Estimates for ideal, clean interfaces

ML-predicted r²SCAN+rVV10 predicts that CsCl-type TbZn(110) on top of fcc Cu(100) has a separation work of 2.77 J/m².
ML-predicted r²SCAN+rVV10 predicts that the corundum-structured Al2O3(01−12)/Zn(0001) interface (remark: this method failed a lab check: a work of adhesion's change between two substrates) has an ideal work of separation (W_sep) of 0.68 J/m².
ML-predicted r²SCAN+rVV10 gives α-W(110) on top of cubic LaH2(110) a separation work of 1.91 J/m².
ML-predicted r²SCAN+rVV10 gives Pm-3m AuZn(111) on P-31c Ti6O(0001) a separation work of 3.56 J/m².
ML-predicted r²SCAN+rVV10 predicts that CaCu5-type YCo5(0001) on top of cubic LaB6(111) has a separation work of 2.91 J/m².
ML-predicted r²SCAN+rVV10 predicts that the CaTiO3(001)/Al(001) interface (remark: this method failed a lab check: a work of adhesion's change between two substrates) has an ideal work of separation (W_sep) of 1.1 J/m².
ML-predicted r²SCAN+rVV10 gives the RuB2(110)/Be(0001) interface (remark: this method has passed no lab check, and failed one on pairs that react) an ideal work of separation (W_sep) of 3.89 J/m².
ML-predicted r²SCAN+rVV10 gives hexagonal MoTe2(0001) on top of orthorhombic TlI(001) a separation work of 0.3 J/m².
ML-predicted r²SCAN+rVV10 predicts that Fm-3m VN(100) on Im-3m W(110) has a separation work of 3 J/m².
ML-predicted r²SCAN+rVV10 predicts that tetragonal CuAlSe2(110) on top of cubic ZnS(110) has a separation work of 1.27 J/m².
ML-predicted r²SCAN+rVV10 predicts that monoclinic Pd5B2(100) on top of monoclinic Ta2O5(100) (remark: this method failed a lab check: work of separation) has a separation work of 1.75 J/m².
ML-predicted r²SCAN+rVV10 gives tetragonal Hf5Te4(110) on top of tetragonal Tb2O2Te(102) (remark: this method failed a lab check: work of separation) a separation work of 1.14 J/m².
ML-predicted r²SCAN+rVV10 predicts that kesterite Cu2ZnGeTe4(100) on top of cubic CaSe(100) has a separation work of 0.27 J/m².
ML-predicted r²SCAN+rVV10 predicts that cubic V3Ge(110) on top of tetragonal MoO2(100) has a separation work of 3.77 J/m².
ML-predicted r²SCAN+rVV10 predicts that C49 ZrSi2(010) on top of rock-salt CdO(100) (remark: this method failed a lab check: work of separation) has a separation work of 2.67 J/m².
ML-predicted r²SCAN+rVV10 gives bcc K(110) on top of hexagonal Zr(10-10) a separation work of 0.9 J/m².
ML-predicted r²SCAN+rVV10 gives cubic LaRu2(111) on top of cubic KBr(110) (remark: this method failed a lab check: work of separation) a separation work of 0.56 J/m².
ML-predicted r²SCAN+rVV10 predicts that L21 Co2MnAl(111) on top of monoclinic Ni3Sn4(20-1) has a separation work of 3.52 J/m².
ML-predicted r²SCAN+rVV10 predicts that tetragonal PtS(112) on top of α-SeO2(100) has a separation work of 0.61 J/m².
ML-predicted r²SCAN+rVV10 gives cubic ScAuSn(110) on top of marcasite-type OsSb2(110) a separation work of 1.81 J/m².
ML-predicted r²SCAN+rVV10 predicts that cubic Laves phase ZrW2(110) on top of cubic Cu3NbSe4(110) (remark: this method failed a lab check: work of separation) has a separation work of 2.97 J/m².
ML-predicted r²SCAN+rVV10 gives hexagonal Mg(0001) on top of rhombohedral HgIn(01-12) a separation work of 1.28 J/m².
ML-predicted r²SCAN+rVV10 gives the tetragonal zirconia-structured ZrO2(001)/Sr(001) interface (remark: this method failed a lab check: a work of adhesion's change between two substrates) an ideal work of separation (W_sep) of 1.17 J/m².
ML-predicted r²SCAN+rVV10 predicts that B20 PdGa(110) on top of cubic BaSe(100) (remark: this method failed a lab check: work of separation) has a separation work of 0.9 J/m².
ML-predicted r²SCAN+rVV10 gives P6/mmm YB2(10-11) on I4/mmm Bi2O2Se(103) (remark: this method failed a lab check: work of separation) a separation work of 2.2 J/m².
ML-predicted r²SCAN+rVV10 gives tetragonal Sn(100) on top of rhombohedral Ag3AsSe3(11-20) (remark: this method failed a lab check: work of separation) a separation work of 0.74 J/m².
ML-predicted r²SCAN+rVV10 gives tetragonal Sr4As2O(001) on top of cubic Ar(111) a separation work of 0.11 J/m².
ML-predicted r²SCAN+rVV10 predicts that tetragonal PdHg(110) on top of tetragonal ZnSnAs2(110) (remark: this method failed a lab check: work of separation) has a separation work of 1.19 J/m².
ML-predicted r²SCAN+rVV10 gives Pm-3m ScRh3(111) on Fm-3m Ir(100) a separation work of 5.16 J/m².
ML-predicted r²SCAN+rVV10 predicts that CsCl-type ThTe(111) on top of cubic Ca(100) has a separation work of 1.1 J/m².
ML-predicted r²SCAN+rVV10 gives hexagonal WB2(0001) on top of antiperovskite Ti3InN(111) a separation work of 5.64 J/m².
ML-predicted r²SCAN+rVV10 predicts that Fd-3m YIr2(110) on Pmc21 AlGaN2(010) [wurtzite (10-10)] (remark: this method failed a lab check: work of separation) has a separation work of 2.43 J/m².